Values estimated by a neural network for real and hypothetical materials (not first-principles results).

formula & symmetry & case & method & result \\
\hline
Mg₂Ni₃O₈ (magnesium nickel oxide) & C2/m & at 300 K & ML-r2SCAN+U & phonon thermal conductivity of the isotopically pure crystal 27.4 W/(m K) \\
La₃AlCrS₇ (lanthanum aluminum chromium sulfide) & P2₁ & at 300 K & ML-r²SCAN & phonon thermal conductivity of the isotopically pure crystal 0.97 W/(m K) \\
Be₃NbZn₃O₈ (beryllium niobium zinc oxide) & P3m1 & - & ML-r²SCAN & isotope-pure κ_ph at room temperature, averaged over directions (BTE, r2SCAN) 8.3 W/(m K) \\
AlSb & F-43m & - & ML-r²SCAN & isotope-pure κ_ph at room temperature, averaged over directions (BTE, r2SCAN) 61 W/(m K) \\
Co₃ZrO₅ (cobalt zirconium oxide) & P6₃mc & at 300 K & ML-r2SCAN+U & phonon thermal conductivity of the isotopically pure crystal 5.5 W/(m K) \\
C₄H₁₂CoN₂O₆S₂ & P2₁/c & at 300 K & ML-r²SCAN & phonon thermal conductivity of the isotopically pure crystal 1.53 W/(m K) \\
Ca₂HgOS₂ & Cmc2₁ & - & ML-r2SCAN+rVV10 & isotope-pure κ_ph at room temperature, averaged over directions (BTE, r2SCAN) 1.58 W/(m K) \\
Rb₇BaSbTe₃ & P3̄m1 & temperature: 300 & ML-r2SCAN+rVV10 & isotope-pure κ_ph at room temperature, averaged over directions (BTE, r2SCAN) 0.53 W/(m K) \\
GaS (gallium sulfide) & Cmcm & temperature: 300 & ML-r2SCAN+D4 & isotope-pure κ_ph at room temperature, averaged over directions (BTE, r2SCAN) 15.1 W/(m K) \\
NaSr4Li3Sb4Se8O4 & P-1 & at 300 K & ML-r²SCAN & phonon thermal conductivity of the isotopically pure crystal 0.93 W/(m K) \\
GaAlBr₆ (gallium aluminum bromide) & R3̄ & temperature: 300 & ML-r²SCAN & isotope-pure κ_ph at room temperature, averaged over directions (BTE, r2SCAN) 1.32 W/(m K) \\
NaSrAlF₆ (sodium strontium aluminum fluoride) & P312 & temperature: 300 & ML-r²SCAN & isotope-pure κ_ph at room temperature, averaged over directions (BTE, r2SCAN) 2.37 W/(m K) \\
C11H15BINO4 & P21 & at 300 K & ML-r²SCAN & phonon thermal conductivity of the isotopically pure crystal 1.10 W/(m K) \\
CdZnSn2As4 & I-4 & - & ML-r²SCAN & isotope-pure κ_ph at room temperature, averaged over directions (BTE, r2SCAN) 10.6 W/(m K) \\
Tl2PdP4Se6S2 & P-1 & - & ML-r2SCAN+rVV10 & isotope-pure κ_ph at room temperature, averaged over directions (BTE, r2SCAN) 0.42 W/(m K) \\
Y2CBr2 & I41/acd & at 300 K & ML-r2SCAN+rVV10 & phonon thermal conductivity of the isotopically pure crystal 3.7 W/(m K) \\
Sr8Ca7Zr8Ti8NiO48 & I41/amd & temperature: 300 & ML-r²SCAN & isotope-pure κ_ph at room temperature, averaged over directions (BTE, r2SCAN) 2.66 W/(m K) \\
La₃YAs₄S₁₆ & P1̄ & - & ML-r2SCAN+rVV10 & isotope-pure κ_ph at room temperature, averaged over directions (BTE, r2SCAN) 0.95 W/(m K) \\
Sn₄TeSe₃ & Pm & - & ML-r2SCAN+rVV10 & isotope-pure κ_ph at room temperature, averaged over directions (BTE, r2SCAN) 1.29 W/(m K) \\
BiSeS & Cmc2₁ & at 300 K & ML-r2SCAN+rVV10 & phonon thermal conductivity of the isotopically pure crystal 1.21 W/(m K) \\
Zn4In2Ag2TeS7 & P-1 & - & ML-r2SCAN+rVV10 & isotope-pure κ_ph at room temperature, averaged over directions (BTE, r2SCAN) 1.73 W/(m K) \\
AlCd2P7O21 & P42/mmc & at 300 K & ML-r²SCAN & phonon thermal conductivity of the isotopically pure crystal 1.58 W/(m K) \\
Mg(OH)Br & P6₃mc & at 300 K & ML-r²SCAN & phonon thermal conductivity of the isotopically pure crystal 5.4 W/(m K) \\
Sr3CdSn4S12 & Pm & at 300 K & ML-r²SCAN & phonon thermal conductivity of the isotopically pure crystal 1.82 W/(m K) \\
Cs₂Hg₄ZnSnSe₈ & C2/c & temperature: 300 & ML-r2SCAN+rVV10 & isotope-pure κ_ph at room temperature, averaged over directions (BTE, r2SCAN) 0.277 W/(m K) \\
Ba₂CaUO₆ (barium calcium uranium oxide) & P1̄ & at 300 K & ML-r²SCAN & phonon thermal conductivity of the isotopically pure crystal 1.31 W/(m K) \\
InZr₃N₅ (indium zirconium nitride) & Cmcm & - & ML-r2SCAN+rVV10 & isotope-pure κ_ph at room temperature, averaged over directions (BTE, r2SCAN) 7.9 W/(m K) \\
Ca₂PCl & R3̄m & at 300 K & ML-r2SCAN+rVV10 & phonon thermal conductivity of the isotopically pure crystal 3.5 W/(m K) \\
Cs₂ZnSe₂ (cesium zinc selenide) & Ibam & temperature: 300 & ML-r²SCAN & isotope-pure κ_ph at room temperature, averaged over directions (BTE, r2SCAN) 0.79 W/(m K) \\
BaSn₃S₄ (barium tin sulfide) & P2₁/m & - & ML-r2SCAN+rVV10 & isotope-pure κ_ph at room temperature, averaged over directions (BTE, r2SCAN) 1.25 W/(m K) \\
Li2TiTeO6 & Pnn2 & - & ML-r²SCAN & isotope-pure κ_ph at room temperature, averaged over directions (BTE, r2SCAN) 3.3 W/(m K) \\
BaLu₂PdO₅ (barium lutetium palladium oxide) & P1̄ & at 300 K & ML-r²SCAN & phonon thermal conductivity of the isotopically pure crystal 2.67 W/(m K) \\